Task: estimate the ML-r2SCAN shifted to the HSE06 gap result for WZrTh2Hf14C4O44 [#113].
Answer: linear absorption coefficient (direct transitions, 589 nm) 0 per μm

Q: What does ML-r2SCAN+rVV10 shifted to the HSE06 gap give for La2Na2K4I9Cl3 [#19]?
A: The linear absorption coefficient (direct transitions, 589 nm) is 0 per μm.